| Crystal | Symmetry | Method | Remark | Result |
|---|---|---|---|---|
| LaGaO3/CaSnO3 on SrTiO3(001) | - | an ML model of a dielectric-dependent hybrid+SOC | this method failed a lab check | E<sub>c</sub>(CaSnO<sub>3</sub>) - E<sub>c</sub>(LaGaO<sub>3</sub>) -1.3 eV |
| (11-1)-oriented SrAgCuSe<sub>2</sub> surface | C2/m | an ML model of the study of adsorption in HSE06+D4 (starting from r²SCAN's structures) | - | HSE06-D4 adsorption energy of NH<sub>3</sub> -0.8 eV |
| Li6IrO6 | Ima2 | ML-r²SCAN and HSE06 | - | high-frequency dielectric constant 4.1 |
| monolayer InSe/Os(10-10) | - | ML-r²SCAN+rVV10 with HSE06 band edges | this method failed a lab check | n-type barrier height 1.0 eV |
| BaNb<sub>6</sub>S<sub>8</sub> | P-6m2 | ML-r2SCAN meta-GGA | - | estimated band gap 0.0 eV |
| Sc<sub>4</sub>Cd<sub>5</sub> | I4/mmm | ML-r2SCAN meta-GGA | - | free-carrier plasma frequency 3.1 eV |
| Ba<sub>4</sub>Ra<sub>28</sub>Te<sub>21</sub>S<sub>3</sub>F<sub>16</sub> | P-1 | ML-r²SCAN+rVV10 | - | electron effective mass 0.7 m_0 |
| Mo<sub>3</sub>Hf–amorphous SiO<sub>2</sub> interface | - | ML-r2SCAN meta-GGA | a learned potential made the glass; this method failed a lab check | effective metal work function 3.9 eV |